Q: What does ML-r2SCAN with HSE06 band edges give for the La$_5$Si$_3$–3C-SiC (110) interface (remark: this method failed a lab check)?
A: The n-type SBH is 0.56 eV.

Task: estimate the ML-rev-vdW-DF2 result for Hf$_3$Ni$_3$Bi$_4$ (I$\bar{4}$3d, #220).
Answer: ΔE$_f$ -0.27 eV/atom

Q: What does ML-r2SCAN+rVV10 with HSE06 band edges give for I41/amd YSi2(103) on Fm-3m KF(100), fit 2 (remark: this method failed a lab check)?
A: The n-type SBH is 2.39 eV.

Task: estimate the ML-r²SCAN result for the (100) surface of Fr2ZrSe3 (Cmcm).
Answer: ionization potential 3.82 eV

Task: estimate the ML-r²SCAN result for a (001)-oriented V$_4$Si$_5$S$_3$ surface (P4mm, #99).
Answer: H adsorption energy (r2SCAN) 0.10 eV

Q: What does ML-r2SCAN with HSE06 band edges give for the Ni$_2$Ga$_3$–gallium phosphide (001) interface (remark: this method failed a lab check)?
A: The n-type SBH is 1.25 eV.

Task: estimate the ML-r2SCAN+rVV10 with HSE06 band edges result for molybdenum (110) deposited on TiO2-ended strontium titanate (001) (cubic perovskite type).
Answer: n-type SBH 0.12 eV

Task: estimate the ML-r2SCAN with HSE06's shift result for non-crystalline Sb$_{43}$Ge$_{28}$Ga$_8$S$_{21}$ (remark: a learned potential made the glass; this method failed a lab check).
Answer: predicted Tauc band gap 0.28 eV